Predictions of a model fitted to DFT:

[ML-DFT-r2SCAN] cubic GeMo2O8 [P213]: ε∞ (r2SCAN) = 3.5
[ML-DFT-r2SCAN] AgCuAl2O4 [P-6m2]: ε∞ (r2SCAN) = 5.5
[ML-r2SCAN+U and HSE06] orthorhombic Ba3Sr2Mn8O20 [I222]: ε_inf = 4.7
[ML-DFT-r2SCAN] rhombohedral LaEr2Zn3As3Se3 [R-3m]: ε∞ (r2SCAN) = 10